Estimated by a model fitted to DFT

zircon-type HfSiO4, B on Si's site next to Te on O's site
functional: ML-estimated HSE06
remark: shallow levels aren't counted
ε(0/-1) referenced to the valence band edge: 2.78 eV

HfO2 (Pca21), Ta on Hf's site next to interstitial Ni
functional: surrogate HSE06
binding energy of the complex formed via Ta_Hf(-3) + Ni_i(-1) → Ta_Hf–Ni_i(-4): 0.93 eV

monoclinic ZrO2, Sc at a Zr site paired with a Mn interstitial
functional: ML-estimated HSE06
binding energy (positive if they attract) (Sc_Zr(-1) + Mn_i(-1) → Sc_Zr–Mn_i(-2)): 0 eV

YOF (R-3m), S migration by the interstitial mechanism, rhombohedral, charge 0
functional: estimated r2SCAN
migration barrier: 1.11 eV

α-quartz SiO2, Y on Si's site next to interstitial F
functional: estimated HSE06
binding energy when E_F lies at the valence band's top: 0.94 eV

wurtzite gallium(III) nitride (P6_3mc, hexagonal), complex formed by Te substituting for N and a vanadium interstitial
functional: ML-predicted HSE06 hybrid DFT
remark: shallow levels aren't counted
(4+/3+) defect level below the bottom of the conduction band: 2.38 eV

zinc-blende SiC, Ti-on-C substitution with the Al-on-Si substitution as its nearest neighbour
functional: surrogate HSE06
remark: shallow levels aren't counted
transition level below conduction band (0/-1): 0.42 eV

zinc-blende GaP, Br substituting for P paired with an extra, interstitial Be atom
functional: surrogate HSE06
charge-conserving binding energy for Br_P(0) + Be_i(0) → Br_P–Be_i(0): 0.6 eV